Machine-learning estimates, not calculations

Ag3Sn(001) on a hexagonal Co(10-10) substrate
functional: estimated r²SCAN+rVV10
ideal work of separation: 2.57 J/m2

P63mc GaN(11-20) on Pnma K2SO4(100)
functional: estimated r²SCAN+rVV10
ideal work of separation: 0.58 J/m2

WC(10-10) on a Cr2O3(0001) substrate
functional: estimated r²SCAN+rVV10
remark: this method failed a lab check: work of separation
ideal work of separation: 1.01 J/m2

Nb(110) on a CaSe(100) substrate
functional: estimated r²SCAN+rVV10
remark: this method failed a lab check: work of separation
ideal work of separation: 1.1 J/m2

interface between Ni(111) and Mg-ended KMgF3(001) (cubic perovskite structure)
functional: estimated r²SCAN+rVV10
remark: this method failed a lab check: a work of adhesion's change between two substrates
ideal work of separation: 0.59 J/m2

NbO(100) on a SrN6(001) substrate
functional: estimated r²SCAN+rVV10
remark: this method failed a lab check: work of separation
ideal work of separation: 1.66 J/m2

interface between Re(0001) and HfO2(110) (polar orthorhombic hafnia structure)
functional: estimated r²SCAN+rVV10
remark: this method failed a lab check: a work of adhesion's change between two substrates
ideal work of separation: 1.9 J/m2

Hf5Ge3(0001) on a NiSi2(111) substrate
functional: estimated r²SCAN+rVV10
ideal work of separation: 3.16 J/m2

Ta(111) on a LaMg3(111) substrate
functional: estimated r²SCAN+rVV10
ideal work of separation: 2.89 J/m2

HfTe3(001) on a La2O2S(01-11) substrate
functional: estimated r²SCAN+rVV10
remark: this method failed a lab check: work of separation
ideal work of separation: 0.55 J/m2

interface between Sc(0001) and HfGeO4(001) (scheelite structure)
functional: estimated r²SCAN+rVV10
remark: this method failed a lab check: a work of adhesion's change between two substrates
ideal work of separation: 4 J/m2

VB2(10-12) on a MnAl(001) substrate
functional: estimated r²SCAN+rVV10
ideal work of separation: 4.47 J/m2

YCo5(0001) on a SmRh(100) substrate
functional: estimated r²SCAN+rVV10
ideal work of separation: 4.18 J/m2

CoSi(100) on a CoGa3(100) substrate
functional: estimated r²SCAN+rVV10
ideal work of separation: 2.8 J/m2

Ag2BaSnS4(001) on a NaI(100) substrate
functional: estimated r²SCAN+rVV10
ideal work of separation: 0.25 J/m2

ZrH2(101) on a SrNbO3(010) substrate
functional: estimated r²SCAN+rVV10
ideal work of separation: 1.92 J/m2